Estimates for ideal, clean interfaces

| formula | method | remark | work of separation per unit area [J m⁻²] |
|---|---|---|---|
| La2O2Te(103) [I4/mmm] covered by HoHg(110) [Pm-3m] | ML-estimated r²SCAN+rVV10 | this method failed a lab check: work of separation | 1.3 |
| P63/mmc NiAs(10-10) on P42/mnm TiO2(100) | ML-estimated r²SCAN+rVV10 | this method failed a lab check: work of separation | 0.3 |
| ZnSe(110) [F-43m] covered by NbP(101) [I41md] | ML-estimated r²SCAN+rVV10 | this method failed a lab check: work of separation | 1.1 |
| AgInO2(01-12) [R-3m] covered by ScPdSb(100) [F-43m] | ML-estimated r²SCAN+rVV10 | - | 1.7 |
| Fm-3m Ir(110) on Pbam Y4C5(010) | ML-estimated r²SCAN+rVV10 | - | 5.1 |
| Al(100) [Fm-3m] covered by TiSb2(101) [I4/mcm] | ML-estimated r²SCAN+rVV10 | - | 1.7 |
| LiF(100) [Fm-3m] covered by BaCu2Se2(100) [Pnma] | ML-estimated r²SCAN+rVV10 | - | 0.4 |
| Sb2S3(100) [Pnma] covered by Ni3N(0001) [P6322] | ML-estimated r²SCAN+rVV10 | this method failed a lab check: work of separation | 2.1 |
| P6/mmm YCo5(10-10) on I4/mcm Ni2B(101) | ML-estimated r²SCAN+rVV10 | - | 4 |
| Cmcm BaPd(010) on Im-3m Fe(110) | ML-estimated r²SCAN+rVV10 | - | 1.4 |
| YbHg(111) [Pm-3m] covered by HfTe2(0001) [P-3m1] | ML-estimated r²SCAN+rVV10 | - | 1.2 |
| P6/mmm AlB2(10-11) on R-3c LaAlO3(10-14) | ML-estimated r²SCAN+rVV10 | this method failed a lab check: work of separation | 1.6 |
| NaI(100) [Fm-3m] covered by NiB(110) [Cmcm] | ML-estimated r²SCAN+rVV10 | this method failed a lab check: work of separation | 0.6 |
| Bi4Si3O12(110) [I-43d] covered by CaTiO3(100) [Pnma] | ML-estimated r²SCAN+rVV10 | - | 0.8 |
| BaSe(100) [Fm-3m] covered by CaTi2O4(001) [Cmcm] | ML-estimated r²SCAN+rVV10 | this method failed a lab check: work of separation | 1.2 |
| Cu3Sn(021) [Pmmn] covered by WC(10-10) [P-6m2] | ML-estimated r²SCAN+rVV10 | - | 2.5 |